A fitted model's guesses (not calculations)

With ML-r²SCAN+rVV10 with HSE06 band edges, we obtain for trigonal CuScS2(11-20) on trigonal SiO2(01-11) a valence offset (film less substrate) of 3.78 eV.

Calculations on cubic InP(110) on orthorhombic ScAlO3(001) with ML-r²SCAN+rVV10 with HSE06 band edges yield a valence offset (film less substrate) of 2.58 eV.

Calculations on cubic RbBr(110) on cubic PbTe(100) with ML-r²SCAN+rVV10 with HSE06 band edges yield a valence offset (film less substrate) of -2.57 eV.

Calculations on F-43m CdTe(110) on Fd-3m Si(111) with ML-r²SCAN+rVV10 with HSE06 band edges yield a valence offset (film less substrate) of -0.67 eV.

With ML-r²SCAN+rVV10 with HSE06 band edges, we obtain for C2/c Y2SiO5(11-1) on I-42d AgAlTe2(101) a valence offset (film less substrate) of -3.06 eV.

Calculations on pyrite-type PtAs2(110) on tetragonal GeO2(100), fit 3 with ML-r²SCAN+rVV10 with HSE06 band edges yield a valence offset (film less substrate) of 2.94 eV.

Calculations on cubic ScPtSb(110) on monoclinic Cu2GeSe3(010) with ML-r²SCAN+rVV10 with HSE06 band edges yield a valence offset (film less substrate) of 0.59 eV.

Calculations on cubic GeTe(111) on olivine-type Ca2GeO4(101) with ML-r²SCAN+rVV10 with HSE06 band edges yield a valence offset (film less substrate) of 3.69 eV.

Calculations on tetragonal Zr3GeO8(001) on cubic Si(110), fit 2 with ML-r²SCAN+rVV10 with HSE06 band edges yield a valence offset (film less substrate) of -3.86 eV.

Calculations on zircon-type ZrSiO4(110) on cubic BaSe(100) with ML-r²SCAN+rVV10 with HSE06 band edges yield a valence offset (film less substrate) of -3.68 eV.

With ML-r²SCAN+rVV10 with HSE06 band edges, we obtain for TiO2(112) [I41/amd] on rhombohedral RbNdS2(10-11) (remark: 4f levels left out) a valence offset (film less substrate) of -2.23 eV.

Calculations on R-3m BaTiF6(10-10) on P41212 TeO2(100) with ML-r²SCAN+rVV10 with HSE06 band edges yield a valence offset (film less substrate) of -3.75 eV.

With ML-r²SCAN+rVV10 with HSE06 band edges, we obtain for monoclinic LaNbO4(22-1) on cubic Si(110) a valence offset (film less substrate) of -3.88 eV.

Calculations on Sr2Al2O5(100) [Ima2] on rock-salt MgO(100) with ML-r²SCAN+rVV10 with HSE06 band edges yield a valence offset (film less substrate) of 1.16 eV.

With ML-r²SCAN+rVV10 with HSE06 band edges, we obtain for F-43m BeS(110) on Pmna PdP2O6(010) a valence offset (film less substrate) of 1.24 eV.

Calculations on P63/mmc SrCuAs(10-10) on I-42d CdSnAs2(110) with ML-r²SCAN+rVV10 with HSE06 band edges yield a valence offset (film less substrate) of 0.71 eV.

With ML-r²SCAN+rVV10 with HSE06 band edges, we obtain for monoclinic AlGa3N4(010) [wurtzite (11-20)] on cubic ZnAl2O4(100) a valence offset (film less substrate) of 1.60 eV.

Calculations on tetragonal Dy2O2Te(102) on trigonal Te(10-10) with ML-r²SCAN+rVV10 with HSE06 band edges (remark: 4f levels left out) yield a valence offset (film less substrate) of 0.00 eV.

With ML-r²SCAN+rVV10 with HSE06 band edges, we obtain for cubic KTaO3(110) on monoclinic As2Te3(201) a valence offset (film less substrate) of -2.55 eV.

Calculations on hexagonal BN(0001) on monoclinic Pb2O3(100) with ML-r²SCAN+rVV10 with HSE06 band edges yield a valence offset (film less substrate) of -0.45 eV.

Calculations on orthorhombic PtF4(100) on ilmenite-type CaSnO3(0001) with ML-r²SCAN+rVV10 with HSE06 band edges yield a valence offset (film less substrate) of -1.36 eV.

Calculations on R-3m Ca2AsI(0001) on I4/mmm BaO2(001), fit 3 with ML-r²SCAN+rVV10 with HSE06 band edges yield a valence offset (film less substrate) of 0.49 eV.

With ML-r²SCAN+rVV10 with HSE06 band edges, we obtain for rock-salt LiH(100) on orthorhombic Ag3AsS4(010) a valence offset (film less substrate) of 0.26 eV.

Calculations on tetragonal HfO2(101) on cubic CaS(100) with ML-r²SCAN+rVV10 with HSE06 band edges yield a valence offset (film less substrate) of -2.15 eV.

Calculations on X1-La2SiO5(100) on tetragonal Ga2AsP(100) [zincblende (110)] with ML-r²SCAN+rVV10 with HSE06 band edges yield a valence offset (film less substrate) of -3.05 eV.

Calculations on orthorhombic KCuO2(110) on tetragonal CuInSe2(110) with ML-r²SCAN+rVV10 with HSE06 band edges yield a valence offset (film less substrate) of -1.69 eV.

Calculations on tetragonal BaTe3(101) on rhombohedral B6As(10-11) with ML-r²SCAN+rVV10 with HSE06 band edges yield a valence offset (film less substrate) of 1.01 eV.

With ML-r²SCAN+rVV10 with HSE06 band edges, we obtain for rhombohedral MoS2(0001) on cubic Rb2PtCl6(111) a valence offset (film less substrate) of 1.84 eV.

Calculations on rock-salt CdO(100) on tetragonal CuAlSe2(101), fit 2 with ML-r²SCAN+rVV10 with HSE06 band edges yield a valence offset (film less substrate) of -1.01 eV.

With ML-r²SCAN+rVV10 with HSE06 band edges, we obtain for orthorhombic Bi2SiO5(100) on monoclinic Bi2Se3O10(100) a valence offset (film less substrate) of 0.38 eV.

Calculations on cubic SnF3(111) on tetragonal SrAu2O4(100) with ML-r²SCAN+rVV10 with HSE06 band edges yield a valence offset (film less substrate) of -0.38 eV.

With ML-r²SCAN+rVV10 with HSE06 band edges, we obtain for rhombohedral CaPdF6(01-12) on tetragonal CuInS2(110) a valence offset (film less substrate) of -3.23 eV.